# ML estimates for real and hypothetical materials (not calculations)

MnNiSr3O6 (R-3c), (11-23) surface by ML-r2SCAN -> γ_surf 1.2 J/m2
YSn3/AlN(000-1) Schottky contact by ML-r²SCAN with HSE06 band edges (remark: this method failed a lab check) -> electron barrier height 2.3 eV
CaBa2Te3 (P-3m1), I replacing Te (I_Te), in the growth limit that most favours this defect by ML-r²SCAN+rVV10 with HSE06 band edges (remark: further charges may be stable) -> formation energy ΔEf with the Fermi level at the center of the bandgap -0.9 eV
Im-3m Cs(111) on P-3m1 CaMg2As2(0001) by ML-r²SCAN+rVV10 (remark: this method failed a lab check) -> work of separation 0.3 J/m2
Bi4Ni4Hf3 (I-42m) by ML-r²SCANh -> low-frequency dielectric constant 22
GdOF (P4/nmm) by ML-r²SCAN+U and HSE06 -> high-frequency dielectric constant 3.3
AuCu3-type In3Yb by ML-r2SCAN -> estimated VBM–CBM gap 0.0 eV
SnIrY2 (P2) by ML-r2SCAN -> modulus of elasticity in shear 28 GPa
CoAuMg (P4/nmm), (1 1 2) surface by ML-r2SCAN -> work function Φ 4.1 eV
amorphous Sr0.71W0.29O1.58 by ML-r²SCAN+rVV10 (remark: a learned potential made the glass) -> elastic modulus (E) 47 GPa
In9CsAs8Te2 (C2) by ML-r2SCAN (remark: without LO-TO splitting) -> maximum zone-center phonon frequency (no LO-TO splitting) 227 cm^-1
Ni4Ag (Fmmm), (0 1 0) surface by ML-r2SCAN -> work function Φ 4.5 eV
Mo2ScRbO8 (P-3m1) by ML-r2SCAN (remark: without LO-TO splitting) -> maximum zone-center phonon frequency (no LO-TO splitting) 996 cm^-1
ordered BaZnGe0.5Si0.5 (P4mm) by ML-PBEsol -> formation enthalpy -0.4 eV atom⁻¹
MgIn/InGaP2(001) Schottky contact by ML-r²SCAN with HSE06 band edges (remark: this method failed a lab check) -> electron barrier height 0.7 eV
(La,Na)Ox-inserted amorphous SiO2/HfO2 (inserted cations: 75% La, 25% Na) by ML-r2SCAN (remark: a learned potential made the glass; this method failed a lab check; the HfO2 is largely crystalline) -> ΔVt -0.97 V
largely disordered WY on a ZrO2 substrate by ML-r2SCAN (remark: a learned potential made the glass; this method failed a lab check) -> effective work function 3.5 eV
rhombohedral SrCN2(01-12) covered by L12 NbRh3(100) by ML-r²SCAN+rVV10 (remark: this method failed a lab check) -> work of separation 1.3 J/m2
OsNb8Mo3O32 (P1) by ML-r2SCAN -> high-frequency dielectric constant 5.7
amorphous Al48Ti36Y16 oxide by ML-r2SCAN (remark: a learned potential made the glass) -> DC dielectric constant 16
Al0.6Ti0.4O1.7 on a Si substrate by ML-r²SCAN with hybrid band edges (remark: a learned potential made the glass; this method failed a lab check) -> electron barrier height 0.6 eV
amorphous Sn35Co35In18Zn12 oxide by ML-r²SCAN+rVV10 (remark: a learned potential made the glass) -> ΔE_form -1.7 eV atom⁻¹
NaInMo2O8 (P2/c), Mg on In's site by ML-DD-RSH-CAM (remark: further charges may be stable) -> trap level Et − Ev (0/−1) 2.0 eV
RuW on a ZrO2 substrate by ML-r2SCAN (remark: a learned potential made the glass) -> unrelaxed interfacial separation energy per unit area 2.6 J/m2